According to ML-r2SCAN, Y2Pd2Cu [#127] has an interband contribution to ε_2 at 5 eV of 6.0.

At the ML-r2SCAN level, B8AsAu3C4N2 [Immm] shows an interband contribution to ε_2 at 5 eV of 5.0.